# Values estimated by a neural network for possibly hypothetical materials

When the LaAlO3/NaTa0.5Sb0.5O3 heterojunction on a (001) NaSbO3 substrate is calculated with an ML model of a dielectric-dependent hybrid + SOC (remark: this method failed a lab check), the band offset CBM(NaTa0.5Sb0.5O3) − CBM(LaAlO3) is -0.52 eV.
When the β-Al0.75Ga1.25O3/β-Al0.75In0.25GaO3 heterojunction on a (−201) β-Al0.5Ga1.5O3 substrate is calculated with an ML model of a dielectric-dependent hybrid + SOC (remark: this method failed a lab check), the band offset CBM(β-Al0.75In0.25GaO3) − CBM(β-Al0.75Ga1.25O3) is -0.09 eV.
We ran an ML model of a dielectric-dependent hybrid + SOC on the BaTiO3/K0.5Na0.5NbO3 heterojunction on a (001) Ba0.5Pb0.5TiO3 substrate (remark: this method failed a lab check) and found that its band offset CBM(K0.5Na0.5NbO3) − CBM(BaTiO3) is -0.37 eV.
When the β-Al1.25In0.25Ga0.5O3/β-Al1.25In0.5Ga0.25O3 heterojunction on a (−201) β-Al0.75In0.25GaO3 substrate is calculated with an ML model of a dielectric-dependent hybrid + SOC (remark: this method failed a lab check), the band offset CBM(β-Al1.25In0.5Ga0.25O3) − CBM(β-Al1.25In0.25Ga0.5O3) is -0.12 eV.
When the KNbO3/Sr0.5Ca0.5ZrO3 heterojunction on a (001) BaTiO3 substrate is calculated with an ML model of a dielectric-dependent hybrid + SOC (remark: this method failed a lab check), the band offset CBM(Sr0.5Ca0.5ZrO3) − CBM(KNbO3) is 2.65 eV.
When the NaTaO3/SrHfO3 heterojunction on a (001) SrTiO3 substrate is calculated with an ML model of a dielectric-dependent hybrid + SOC (remark: this method failed a lab check), the band offset CBM(SrHfO3) − CBM(NaTaO3) is 1.88 eV.
When the LaGaO3/Sr0.5Ca0.5SnO3 heterojunction on a (001) PbZr0.25Ti0.75O3 substrate is calculated with an ML model of a dielectric-dependent hybrid + SOC (remark: this method failed a lab check), the band offset CBM(Sr0.5Ca0.5SnO3) − CBM(LaGaO3) is -1.62 eV.
We ran an ML model of a dielectric-dependent hybrid + SOC on the SrHf0.75Sn0.25O3/Ba0.5Pb0.5Zr0.75Ge0.25O3 heterojunction on a (001) La0.5Bi0.5LuO3 substrate (remark: this method failed a lab check) and found that its band offset CBM(Ba0.5Pb0.5Zr0.75Ge0.25O3) − CBM(SrHf0.75Sn0.25O3) is -1.12 eV.